These calculated values have been blurred a little, so none is exact.

According to approximate HSE06+SOC, the shift of the electron barrier for the gallium dopant replacing silicon at site 1 of atomic plane 4 (coordinated by 4 Si) at the interface between silicon and amorphous Ti₀.₅₀Si₀.₅₀, sample 11 equals 0.6 eV.
In the case of Ga for Si in plane 5 (site 1, with 4 Si as neighbours) at a contact of amorphous Ti0.50Si0.50 on Si, sample 1, the shift of the electron barrier from approximate HSE06+SOC is about 0.7 eV.
Approximate r2SCAN (Ansatz, unrelaxed, cells: 4) predicts the shift of the electron barrier for the phosphorus dopant replacing silicon at site 1 of atomic plane 1 (coordinated by 4 Si) at the interface between silicon and amorphous Ti₀.₃₃Si₀.₆₇, sample 3 to be about -0.42 eV.
In this work, the shift of the electron barrier for B_Ge at the a-Ti₀.₃₃(Si,Ge)0.67/Si₀.₅Ge₀.₅ interface (layer 1, site 3, neighbors: 1 Ti + 2 Ge + 1 Si, sample 2) at the approximate r2SCAN (Ansatz, unrelaxed) level is about 0.12 eV.
For Sn for Si in plane 4 (site 6, with 4 Si as neighbours) at a contact of amorphous Ti0.50Si0.50 on Si, wide sample 6, we find the approximate r2SCAN (VASP, relaxed) shift of the electron barrier to be about 0.11 eV.
